compound & space group & system & functional & remark & result \\
\hline
SrCo3Si7 & R-3c & - & ML-r²SCAN & - & ΔEf -0.29 eV/atom \\
amorphous WNb (atomic ratio W:Nb = 56:44) & - & - & ML-r²SCAN & a learned potential made the glass & energy of formation from the elements 0.31 eV/atom \\
CoMnSe3 & Pca21 & (010) facet & ML-r2SCAN+rVV10 & - & work function φ 5.47 eV \\
AgMgF6 & P-1 & (010) facet & ML-r2SCAN+U & - & IP 9.26 eV \\
SrMgAlPN4 & Pc & - & ML-DD-r2SCANH & - & predicted electronic band gap 5.25 eV \\
Rb3AlH6 & Fm-3m & - & ML-r²SCAN & - & ΔEf -0.28 eV/atom \\
Eu3Si6AsN3O9 & P3 & (0001) facet & ML-r²SCAN & - & γ_surf 0.66 J/m^2 \\
Ca2Al6Zn3Co3Ir5 & P-31m & (10-11) facet & ML-r²SCAN & - & work function φ 3.81 eV \\